Surrogate-model predictions (not calculations)

ML-r²SCAN+rVV10 with HSE06 band edges run on orthorhombic Ca2SiO4(010) on pyrochlore La2Zr2O7(110) finished: valence band offset of Ca2SiO4 with respect to La2Zr2O7 = -0.04 eV
ML-r²SCAN+rVV10 with HSE06 band edges run on hexagonal BeO(11-20) on cubic KBr(110), lattice match 2 finished: valence band offset of BeO with respect to KBr = -1.46 eV
ML-r²SCAN+rVV10 with HSE06 band edges run on Pbca HfO2(010) on P63/mmc SrAgP(10-10) finished: valence band offset of HfO2 with respect to SrAgP = -4.67 eV
ML-r²SCAN+rVV10 with HSE06 band edges run on cubic SiGe(110) on trigonal SiO2(01-11), lattice match 2 finished: valence band offset of SiGe with respect to SiO2 = 4.24 eV
ML-r²SCAN+rVV10 with HSE06 band edges run on P4/nmm LaSF(101) on Pm-3m SrTiO3(100), fit 2 finished: valence band offset of LaSF with respect to SrTiO3 = 0.90 eV
ML-r²SCAN+rVV10 with HSE06 band edges run on monazite-type LaVO4(001) on cubic SrF2(111) finished: valence band offset of LaVO4 with respect to SrF2 = 1.67 eV
ML-r²SCAN+rVV10 with HSE06 band edges run on P63mc AlN(11-20) on P63/mmc YCuO2(11-20) finished: valence band offset of AlN with respect to YCuO2 = -0.43 eV
ML-r²SCAN+rVV10 with HSE06 band edges run on orthorhombic Sb2S3(101) on tetragonal BaHfN2(001) finished: valence band offset of Sb2S3 with respect to BaHfN2 = -1.25 eV
ML-r²SCAN+rVV10 with HSE06 band edges run on cubic GaP(110) on rhombohedral Al2O3(01-12) finished: valence band offset of GaP with respect to Al2O3 = 3.52 eV
ML-r²SCAN+rVV10 with HSE06 band edges run on tetragonal PbTiO3(100) on cubic C(111), lattice match 2 finished: valence band offset of PbTiO3 with respect to C = -0.56 eV
ML-r²SCAN+rVV10 with HSE06 band edges run on P63/mmc K3P(0001) on P-3m1 BaMg2As2(0001) finished: valence band offset of K3P with respect to BaMg2As2 = 0.30 eV
ML-r²SCAN+rVV10 with HSE06 band edges run on chalcopyrite AgGaTe2(101) on tetragonal CuInS2(110), lattice match 2 finished: valence band offset of AgGaTe2 with respect to CuInS2 = 0.38 eV
ML-r²SCAN+rVV10 with HSE06 band edges run on rhombohedral Ge4As2Te7(0001) on orthorhombic Pb3O4(110) finished: valence band offset of Ge4As2Te7 with respect to Pb3O4 = 1.20 eV
ML-r²SCAN+rVV10 with HSE06 band edges run on cubic Xe(100) on rhombohedral RbLuSe2(0001) finished: valence band offset of Xe with respect to RbLuSe2 = -5.88 eV
ML-r²SCAN+rVV10 with HSE06 band edges run on cubic SrO(100) on cubic Mg2Sn(111) finished: valence band offset of SrO with respect to Mg2Sn = -3.91 eV
ML-r²SCAN+rVV10 with HSE06 band edges run on Fm-3m MgS(100) on R-3m B(11-20), fit 2 finished: valence band offset of MgS with respect to B = -2.77 eV
ML-r²SCAN+rVV10 with HSE06 band edges run on trigonal ZrS2(0001) on trigonal SrMg2Bi2(10-11) finished: valence band offset of ZrS2 with respect to SrMg2Bi2 = -1.87 eV
ML-r²SCAN+rVV10 with HSE06 band edges run on rhombohedral AgScO2(0001) on chalcopyrite AgGaTe2(103) finished: valence band offset of AgScO2 with respect to AgGaTe2 = -0.97 eV
ML-r²SCAN+rVV10 with HSE06 band edges run on monoclinic Pb2O3(100) on ferroelectric orthorhombic HfO2(110) finished: valence band offset of Pb2O3 with respect to HfO2 = 0.80 eV
ML-r²SCAN+rVV10 with HSE06 band edges run on Pm-3m BaSnO3(110) on P-1 CaGe2O5(10-1) finished: valence band offset of BaSnO3 with respect to CaGe2O5 = 0.07 eV
ML-r²SCAN+rVV10 with HSE06 band edges run on Fm-3m BaF2(111) on Fd-3m C(100) finished: valence band offset of BaF2 with respect to C = -3.16 eV
ML-r²SCAN+rVV10 with HSE06 band edges run on R-3c Al2O3(0001) on P-4m2 AlGaAs2(100) [zincblende (110)] finished: valence band offset of Al2O3 with respect to AlGaAs2 = -3.34 eV
ML-r²SCAN+rVV10 with HSE06 band edges run on cubic Cu3VS4(100) on cubic InP(110) finished: valence band offset of Cu3VS4 with respect to InP = -0.20 eV
ML-r²SCAN+rVV10 with HSE06 band edges run on tetragonal CuInS2(110) on orthorhombic Bi2SiO5(100) finished: valence band offset of CuInS2 with respect to Bi2SiO5 = 2.25 eV